Neural-network predictions (not calculations):

| Compound | Space group | System | Functional | Remark | Result |
|---|---|---|---|---|---|
| Ga6MgSiO12 | No. 148 | Ga antisite on the Si site, at the chemical potential limit most favorable to the defect | ML-r2SCAN with HSE06 band edges | further charges may be stable | defect formation energy with E_F halfway between the VBM and CBM 0.28 eV |
| IrSn/a-SiO2 | - | - | ML-r²SCAN | a learned potential made the glass; this method failed a lab check | effective work function 4.27 eV |